Surrogate-model predictions for materials that may not exist (not first-principles results).

GaAs0.125Sb0.875/Zn0.1875Cd0.8125Se0.5625Te0.4375 on GaSb(001) by ML-HSE06 + spin-orbit coupling → predicted energy gap of GaAs₀.₁₂₅Sb₀.₈₇₅ 0.446 eV
GaP/InAs0.6875P0.3125 on In0.49Ga0.51As(001) by ML-HSE06 + spin-orbit coupling → predicted energy gap of GaP 0.83 eV
In₀.₃₇₅Al₀.₃₁₂₅Ga₀.₃₁₂₅P–GaAs heterointerface (substrate: GaAs(001)) by ML-HSE06 + spin-orbit coupling → predicted energy gap of In₀.₃₇₅Al₀.₃₁₂₅Ga₀.₃₁₂₅P 2.12 eV
ZnₓCd₁₋ₓSe (x = 0.5)–InₓAl₁₋ₓAs (x = 0.5625) heterointerface (substrate: InP(001)) by ML-HSE06 + spin-orbit coupling → predicted energy gap of Zn₀.₅Cd₀.₅Se 1.73 eV
GaSb–In₀.₁₈₇₅Ga₀.₈₁₂₅As₀.₅₆₂₅Sb₀.₄₃₇₅ heterointerface (substrate: GaSb(110)) by ML-HSE06 + spin-orbit coupling → predicted energy gap of GaSb 0.59 eV
In0.4375Ga0.5625As/In0.625Al0.375P on GaAs(001) by ML-HSE06 + spin-orbit coupling → predicted energy gap of In₀.₄₃₇₅Ga₀.₅₆₂₅As 0.79 eV
Al₀.₁₈₇₅Ga₀.₈₁₂₅P₀.₈₇₅Sb₀.₁₂₅–InₓAl₁₋ₓP (x = 0.125) heterointerface (substrate: GaAs(001)) by ML-HSE06 + spin-orbit coupling → predicted energy gap of Al₀.₁₈₇₅Ga₀.₈₁₂₅P₀.₈₇₅Sb₀.₁₂₅ 1.59 eV
Ge₁₋ₓSnₓ (x = 0.125)–Si₁₋ₓGeₓ (x = 0.28125) heterointerface (substrate: In₀.₃₂₅Ga₀.₆₇₅As(110)) by ML-HSE06 + spin-orbit coupling → predicted energy gap of Ge₀.₈₇₅Sn₀.₁₂₅ 0.214 eV
CdTe–Cd₀.₂₅Mg₀.₇₅Se₀.₂₅Te₀.₇₅ heterointerface (substrate: CdTe(001)) by ML-HSE06 + spin-orbit coupling → predicted energy gap of CdTe 1.27 eV
In0.25Al0.75Sb/In0.3125Al0.375Ga0.3125As on In0.375Ga0.625As(001) by ML-HSE06 + spin-orbit coupling → predicted energy gap of In₀.₂₅Al₀.₇₅Sb 0.71 eV
InSb–CdSe₁₋ₓTeₓ (x = 0.9375) heterointerface (substrate: InSb(110)) by ML-HSE06 + spin-orbit coupling → predicted energy gap of InSb 0.080 eV
AlₓGa₁₋ₓSb (x = 0.875)–InAs heterointerface (substrate: In₀.₃₇₅Al₀.₆₂₅Sb(001)) by ML-HSE06 + spin-orbit coupling → predicted energy gap of Al₀.₈₇₅Ga₀.₁₂₅Sb 1.22 eV
In₀.₅Al₀.₁₂₅Ga₀.₃₇₅As–MgS₁₋ₓSeₓ (x = 0.75) heterointerface (substrate: InP(001)) by ML-HSE06 + spin-orbit coupling → predicted energy gap of In₀.₅Al₀.₁₂₅Ga₀.₃₇₅As 0.82 eV
Si₁₋ₓGeₓ (x = 0.65625)–Si₁₋ₓSnₓ (x = 0.25) heterointerface (substrate: GaP(110)) by ML-HSE06 + spin-orbit coupling → predicted energy gap of Si₀.₃₄₃₇₅Ge₀.₆₅₆₂₅ 0.66 eV
ZnₓCd₁₋ₓSe (x = 0.1875)–InₓGa₁₋ₓP (x = 0.6875) heterointerface (substrate: In₀.₂₅Al₀.₇₅As(001)) by ML-HSE06 + spin-orbit coupling → predicted energy gap of Zn₀.₁₈₇₅Cd₀.₈₁₂₅Se 1.42 eV
InₓGa₁₋ₓP (x = 0.4375)–AlₓGa₁₋ₓAs (x = 0.625) heterointerface (substrate: GaP(110)) by ML-HSE06 + spin-orbit coupling → predicted energy gap of In₀.₄₃₇₅Ga₀.₅₆₂₅P 1.48 eV
ZnSe0.6875Te0.3125/In0.75Ga0.25P on In0.75Ga0.25P(001) by ML-HSE06 + spin-orbit coupling → predicted energy gap of ZnSe₀.₆₈₇₅Te₀.₃₁₂₅ 1.86 eV
GaAs–Al₀.₂₅Ga₀.₇₅As₀.₈₁₂₅P₀.₁₈₇₅ heterointerface (substrate: In₀.₄₃₇₅Ga₀.₅₆₂₅P(001)) by ML-HSE06 + spin-orbit coupling → predicted energy gap of GaAs 1.32 eV
Al0.1875Ga0.8125As/Si0.40625Ge0.59375 on Ge(110) by ML-HSE06 + spin-orbit coupling → predicted energy gap of Al₀.₁₈₇₅Ga₀.₈₁₂₅As 1.51 eV
AlₓGa₁₋ₓP (x = 0.5625)–ZnS₁₋ₓTeₓ (x = 0.6875) heterointerface (substrate: GaP(110)) by ML-HSE06 + spin-orbit coupling → predicted energy gap of Al₀.₅₆₂₅Ga₀.₄₃₇₅P 2.20 eV
Al₀.₄₃₇₅Ga₀.₅₆₂₅As₀.₆₂₅Sb₀.₃₇₅–InP₁₋ₓSbₓ (x = 0.5) heterointerface (substrate: InP(001)) by ML-HSE06 + spin-orbit coupling → predicted energy gap of Al₀.₄₃₇₅Ga₀.₅₆₂₅As₀.₆₂₅Sb₀.₃₇₅ 1.26 eV
Ge–Si₁₋ₓGeₓ (x = 0.15625) heterointerface (substrate: Si₀.₀₃Ge₀.₉₇(001)) by ML-HSE06 + spin-orbit coupling → predicted energy gap of Ge 0.72 eV
InₓGa₁₋ₓSb (x = 0.1875)–InₓGa₁₋ₓSb (x = 0.0625) heterointerface (substrate: GaSb(110)) by ML-HSE06 + spin-orbit coupling → predicted energy gap of In₀.₁₈₇₅Ga₀.₈₁₂₅Sb 0.445 eV
GaAs₁₋ₓSbₓ (x = 0.3125)–AlₓGa₁₋ₓAs (x = 0.5625) heterointerface (substrate: GaAs(001)) by ML-HSE06 + spin-orbit coupling → predicted energy gap of GaAs₀.₆₈₇₅Sb₀.₃₁₂₅ 0.90 eV